Estimates for ideal, clean interfaces

Crystal & Method & Remark & Result \\
\hline
P-3m1 CaO2H2(0001) on R-3m NaRhO2(0001) & estimated r2SCAN+rVV10 & - & separation work 0.8 J m⁻² \\
P63/mmc NiSb(10-11) on Fm-3m AgCl(100) & estimated r2SCAN+rVV10 & this method failed a lab check: work of separation & separation work 1.31 J m⁻² \\
BaAg5(0001) [P6/mmm]/Hf3Si2(100) [P4/mbm] junction & estimated r2SCAN+rVV10 & - & separation work 2.61 J m⁻² \\
Ga2O3(01-12) [R-3c]/ZrO2(110) [Pca21] junction & estimated r2SCAN+rVV10 & - & separation work 1.64 J m⁻² \\
MoN(10-10) [P63mc]/RbGeI3(110) [Pm-3m] junction & estimated r2SCAN+rVV10 & this method failed a lab check: work of separation & separation work 1.02 J m⁻² \\
YbSi2(11-20) [P6/mmm]/Sb2TeSe2(0001) [R3m] junction & estimated r2SCAN+rVV10 & this method failed a lab check: work of separation & separation work 0.62 J m⁻² \\
I4/m Ti4O5(100) on Fm-3m ThP(100) & estimated r2SCAN+rVV10 & - & separation work 1.68 J m⁻² \\
Mo(100) [Im-3m]/Al(111) [Fm-3m] junction & estimated r2SCAN+rVV10 & - & separation work 4.45 J m⁻² \\
NbRuSb(100) [F-43m]/CuI(100) [F-43m] junction & estimated r2SCAN+rVV10 & - & separation work 1.2 J m⁻² \\
Zr(0001) on CaTiO3(001) (orthorhombic perovskite structure) & estimated r2SCAN+rVV10 & this method failed a lab check: a work of adhesion's change between two substrates & ideal work of separation (W_sep) 2.39 J m⁻² \\
YGe3(010) [Cmcm]/MoN(10-10) [P63mc] junction & estimated r2SCAN+rVV10 & - & separation work 2.65 J m⁻² \\
MgAu(110) [Pm-3m]/Ba2PbO4(110) [I4/mmm] junction & estimated r2SCAN+rVV10 & this method failed a lab check: work of separation & separation work 2.01 J m⁻² \\